Machine-learning estimates, not calculations

{"formula": "dysprosium dihydride (110) [Fm-3m] on a VIr₃(111) [Pm-3m] substrate", "xc": "ML-r2SCAN+rVV10", "work of separation (WoS) [J m-2]": 2.9}
{"formula": "P63/m Nb3S4(10-10) on Pnma Pt2Ge3(100)", "xc": "ML-r2SCAN+rVV10", "work of separation (WoS) [J m-2]": 1.9}
{"formula": "Zr₅Te₄(100) [I4/m] on a platinum manganese (110) [P4/mmm] substrate", "xc": "ML-r2SCAN+rVV10", "work of separation (WoS) [J m-2]": 1.8}
{"formula": "Fm-3m Cu(111) on Pm-3m LaZn(110)", "xc": "ML-r2SCAN+rVV10", "work of separation (WoS) [J m-2]": 2.6}
{"formula": "molybdenum diphosphide (010) [Cmc2₁] on a cesium lead fluoride (100) [Pm-3m] substrate", "xc": "ML-r2SCAN+rVV10", "remark": "this method failed a lab check: work of separation", "work of separation (WoS) [J m-2]": 0.4}
{"formula": "yttrium disilicide (11-20) [P6/mmm] on a magnesium antimonide (10-11) [P-3m1] substrate", "xc": "ML-r2SCAN+rVV10", "remark": "this method failed a lab check: work of separation", "work of separation (WoS) [J m-2]": 0.8}
{"formula": "molybdenum(100) [Im-3m] on a zirconium silicon sulfide (001) [P4/nmm] substrate", "xc": "ML-r2SCAN+rVV10", "work of separation (WoS) [J m-2]": 2.5}
{"formula": "Cmcm TaB(010) on F-43m GaSb(110)", "xc": "ML-r2SCAN+rVV10", "remark": "this method failed a lab check: work of separation", "work of separation (WoS) [J m-2]": 3.2}
{"formula": "iridium oxide (100) [P4₂/mnm] on a dysprosium dihydride (111) [Fm-3m] substrate", "xc": "ML-r2SCAN+rVV10", "work of separation (WoS) [J m-2]": 4.2}
{"formula": "Ta₂AlC(0001) [P6₃/mmc] on an Ir₂Si(010) [Pnma] substrate", "xc": "ML-r2SCAN+rVV10", "work of separation (WoS) [J m-2]": 6.1}
{"formula": "vanadium aluminum carbide (0001) [P6₃/mmc] on a lanthanum borate (100) [Pnma] substrate", "xc": "ML-r2SCAN+rVV10", "remark": "this method failed a lab check: work of separation", "work of separation (WoS) [J m-2]": 1.9}
{"formula": "iron(110) coating on calcium stannate (001) (orthorhombic perovskite type)", "xc": "ML-r2SCAN+rVV10", "remark": "this method failed a lab check: a work of adhesion's change between two substrates", "interfacial cleavage energy [J m-2]": 2.4}
{"formula": "Cs₂P₃(111) [Fmmm] on a BaMg₂P₂(10-11) [P-3m1] substrate", "xc": "ML-r2SCAN+rVV10", "work of separation (WoS) [J m-2]": 0.4}
{"formula": "LaZn(110) [Pm-3m] on a MgAg(110) [Pm-3m] substrate", "xc": "ML-r2SCAN+rVV10", "work of separation (WoS) [J m-2]": 1.8}
{"formula": "trinickel phosphide (110) [I-4] on a titanium aluminide (110) [P4/mmm] substrate", "xc": "ML-r2SCAN+rVV10", "work of separation (WoS) [J m-2]": 3.5}
{"formula": "Pnma PdGe(011) on I4/mmm WSi2(101)", "xc": "ML-r2SCAN+rVV10", "work of separation (WoS) [J m-2]": 2.2}